Approximate values from a learned model for possibly hypothetical materials (not first-principles results)

We ran ML-r2SCAN+rVV10 on rhombohedral Pt2Te3 (0001)/hexagonal Sc2O2S (0001) (remark: this method failed a lab check) and found that its work of separation is 0.4 J/m².